A fitted model's guesses for real and hypothetical materials (not simulated directly):

Calculations on GdH4O5 (space group I4/m) with ML-r2SCAN and HSE06 yield an ionic permittivity of 7.7. Calculations on FeO13Te6 (space group R-3) with ML-r2SCAN+U and HSE06 yield an ionic permittivity of 22.1. With ML-r2SCAN+U and HSE06, we obtain for AgCsF2 (space group Cc) an ionic permittivity of 4.00. With ML-r2SCAN+U and HSE06, we obtain for CoMg14MnO16 (space group P-1) an ionic permittivity of 7.2. With ML-r2SCAN+U and HSE06, we obtain for Ba2LaNiS12ScW2 (space group P-1) an ionic permittivity of 6.7. With ML-r2SCAN+U and HSE06, we obtain for CaCuO2 (space group C2/m) an ionic permittivity of 7.6. With ML-r2SCAN and r2SCAN+rVV10, we obtain for Ba2As7Cl (space group P21/m) an ionic permittivity of 6.1. Calculations on ordered SrSe0.8S0.2 (space group Immm) with ML-r2SCAN and r2SCAN+rVV10 yield an ionic permittivity of 5.7. Calculations on F4I2O6Sr9 (space group P-1) with ML-r2SCAN and HSE06 yield an ionic permittivity of 6.7. With ML-r2SCAN, we obtain for I4NiO12Sr (space group P1) an ionic permittivity of 5.8. Calculations on Ba2O6ScY (space group Pmmn) with ML-r2SCAN+U and HSE06 yield an ionic permittivity of 20.6. Calculations on CaF6Sr2 (space group Immm) with ML-r2SCAN yield an ionic permittivity of 4.9. With ML-r2SCAN+U and HSE06, we obtain for O8VZn6 (space group Fm-3m) an ionic permittivity of 19.1. Calculations on O24P6Ta3Y (space group R3) with ML-r2SCAN yield an ionic permittivity of 6.8. Calculations on MgAl5In6SiP13 (space group C2/m) with ML-r2SCAN and HSE06 yield an ionic permittivity of 3.08. With ML-r2SCAN and r2SCAN+rVV10, we obtain for Ga4SnSb2Se (space group I-42m) an ionic permittivity of 2.35.